# Values estimated by a neural network (not calculations)

1. ScAs₂Se₆ [R3]: ML-HSE06 estimated band gap 0.0 eV
2. C₄H₅N₂O₃P [P2₁/c]: ML-HSE06 estimated band gap 4.3 eV
3. Na3Li3Ta6Nb6O22 [P-6m2]: ML-HSE06 estimated band gap 1.7 eV
4. CaRh₂Se₂O₉ [Pc]: ML-HSEsol estimated band gap 2.7 eV